Estimated by a model fitted to DFT

estimated r2SCAN+rVV10 predicts that a film of HfRu(110) on cubic lead titanate (110) (remark: this method failed a lab check: work of separation) has a work of separation of 3.21 J/m².
estimated r2SCAN+rVV10 gives Pm-3m TaIr3(100) on Fd-3m Ge(110) (remark: this method failed a lab check: work of separation) a work of separation of 4.2 J/m².
estimated r2SCAN+rVV10 gives a film of CoPt(001) on iron(II,III) oxide (100) a work of separation of 3.01 J/m².
estimated r2SCAN+rVV10 predicts that a film of platinum(110) on NbPd$_{3}$(112) has a work of separation of 4.37 J/m².
estimated r2SCAN+rVV10 gives P63/mmc Sm(0001) on P63/mcm Ti5Si3(0001) a work of separation of 2.86 J/m².
estimated r2SCAN+rVV10 predicts that a film of magnesium orthosilicate (101) on lanthanum fluorosulfide (001) has a work of separation of 1 J/m².
estimated r2SCAN+rVV10 predicts that a film of tungsten carbide (10$\bar{1}$0) on V$_{2}$B$_{3}$(111) has a work of separation of 4.22 J/m².
estimated r2SCAN+rVV10 gives a film of trinickel diselenide (10$\bar{1}$1) on tin telluride (100) (remark: this method failed a lab check: work of separation) a work of separation of 0.57 J/m².